- Fe7 Ge1 Ta4 in P6_222: ML-r2SCAN, from the Fermi surface mean plasma frequency 2.1 eV
- Mg4 O5 Zn1 in I4/m: ML-DFT (r2SCAN) bulk modulus 173 GPa